Estimates for ideal, clean interfaces

Calculations on a film of La(001) on corundum-type In2O3(0001) with ML-r2SCAN+rVV10 (remark: this method failed a lab check: a work of adhesion's change between two substrates) yield a work of separation of 3.23 J m⁻².
With ML-r2SCAN+rVV10, we obtain for the Im-3m W(100)/R-3m Ti5Al2C3(0001) interface a work of separation of 4.65 J m⁻².
With ML-r2SCAN+rVV10, we obtain for Im-3m Na(100) on R-3 BaSnF6(11-20) (remark: this method failed a lab check: work of separation) a work of separation of 1.39 J m⁻².
With ML-r2SCAN+rVV10, we obtain for the Fd-3m ZnAl2O4(110)/I-42d CuBSe2(101) interface a work of separation of 1.17 J m⁻².
With ML-r2SCAN+rVV10, we obtain for the P6/mmm CoSn(10-10)/Cmcm Ca3VN3(010) interface (remark: this method failed a lab check: work of separation) a work of separation of 1.52 J m⁻².
Calculations on the Pm-3m NiAl(110)/P-3m1 Ba5Ta4O15(0001) interface with ML-r2SCAN+rVV10 (remark: this method failed a lab check: work of separation) yield a work of separation of 0.4 J m⁻².
Calculations on the Pm-3m HfIr3(100)/P4/mmm FePt(001) interface with ML-r2SCAN+rVV10 yield a work of separation of 7.1 J m⁻².
Calculations on the P6/mmm YSi2(11-20)/F-43m ZnSe(111)B interface with ML-r2SCAN+rVV10 (remark: this method failed a lab check: work of separation) yield a work of separation of 1.19 J m⁻².